All values below are estimates from a machine-learned model of what the named method would give, not calculations or measurements. Some random noise has been added.

The ML-predicted r2SCAN data give the segregation energy (minimum dopant energy over interface sites minus its energy within the semiconductor) for one As atom in place of a host Si atom at the interface of Nb3Rh (relaxed from COD 1538197) on Si(110) (remark: an idealized interface) as -0.59 eV.
With ML-predicted HSE06, the pair binding energy (energy of the isolated neutral defects minus that of the neutral pair) for a single B atom replacing Si with an extra Al atom between lattice sites as its nearest neighbour in SiGe, ordered as zinc blende (the real alloy is random) is 1.40 eV.
In ML-predicted r2SCAN, the interfacial dopant segregation energy associated with the Zn interstitial sitting between the W5Si3 film and the Si(111) surface (remark: an idealized interface) is -1.8 eV.
System: an extra Nb atom between lattice sites and the Ag interstitial side by side in germanium; functional: ML-predicted HSE06; complex binding energy (sum of the two neutral formation energies minus that of the neutral pair): 0.70 eV.
The binding energy (cost of moving the two defects far apart, all species neutral) that ML-predicted HSE06 assigns to a pair of adjacent defects in GeO2 (P3121) comprising an extra W atom between lattice sites and the O monovacancy is 2.20 eV.
ML-predicted r2SCAN | the B-on-Si substitution in the interfacial region of Hf/Si(001) (remark: an idealized interface) | bulk-to-interface transfer energy (dopant energy at the best interface site minus that in the semiconductor) | about -0.96 eV
Next is the Rh(001)/zircon-type ZrSiO4(101) stack with an amount of N equivalent to 0.56 ML between the layers (remark: not checked against measurements), where ML-predicted r2SCAN puts the work of separation at 0.6 J/m2.
System: C on the Si sublattice at the interface of SiGe(110) with an overlayer of Nb3Ge (remark: an idealized interface); functional: ML-predicted r2SCAN; solute segregation energy (energy with the dopant at its preferred interface site less that with it in the semiconductor): -1.7 eV.
